- tetrabasic lead sulfate (space group P21/c): ML-r2SCAN hole effective mass 4.0 m₀
- teschemacherite (NH4HCO3): ML-r2SCAN+rVV10 hole effective mass 6.8 m₀
- Al3F21OSr7 (space group P42/nmc): ML-r2SCAN hole effective mass 25.8 m₀
- AsLa2LiO6 (space group P2/c): ML-r2SCAN hole effective mass 3.6 m₀
- AsBi2Ca6Mg6N5 (space group Fm-3m): ML-r2SCAN hole effective mass 0.41 m₀
- Mg3Te2Se (space group Cc): ML-r2SCAN+rVV10 hole effective mass 1.14 m₀
- As2S10Se3Te3 (space group C2/c): ML-r2SCAN+rVV10 hole effective mass 1.41 m₀
- F8OZn3 (space group Cc): ML-r2SCAN+U hole effective mass 11.1 m₀
- Al2Cl8LiNa (space group R-3): ML-r2SCAN+rVV10 hole effective mass 8.7 m₀
- BaCuFO4P (space group P212121): ML-r2SCAN hole effective mass 9.4 m₀
- Ca2HgN2 (space group I4/mmm): ML-r2SCAN hole effective mass 0.96 m₀
- CuC3NH4I (space group P-1): ML-r2SCAN+rVV10 hole effective mass 3.6 m₀
- sodium manganese pyrophosphate (space group P1): ML-r2SCAN+U hole effective mass 16.5 m₀
- BaO4SrTi (space group Pnma): an ML model of a calculation of effective masses (r2SCAN on HSE06's structure, without spin-orbit coupling) avg. m_h* 3.3 m₀
- As3O13Sb3 (space group P21/m): ML-r2SCAN hole effective mass 2.47 m₀
- CaCu2F6 (space group Cmcm): ML-r2SCAN hole effective mass 16.7 m₀
- Cl12Cs4GeKPr (space group P-1): ML-r2SCAN+rVV10 hole effective mass 7.7 m₀
- Ba3O3P2Te4 (space group Im-3m): ML-r2SCAN hole effective mass 0.52 m₀
- BeHfN2 (space group P3m1): ML-HSE06 with spin-orbit coupling where it matters, averaged at 300 K, over all directions HSE06 mean hole effective mass m_h* 0.71 m₀
- Br45Rb14TiU7 (space group Cc): ML-r2SCAN+U+rVV10 hole effective mass 28.0 m₀
- CuCdScS3 (space group R3m), carriers: holes: ML-HSE06 with spin-orbit coupling where it matters, averaged at 300 K, over all directions HSE06 mean hole effective mass m_h* 0.85 m₀
- NaRbS3Ti (space group C2/c): ML-r2SCAN+rVV10 hole effective mass 1.06 m₀
- CaNiSe2 (space group P63/mmc): ML-r2SCAN+U hole effective mass 1.06 m₀
- Ca2NdO6Ta (space group Pc): ML-r2SCAN, averaged at 300 K, over all directions avg. m_h* 5.6 m₀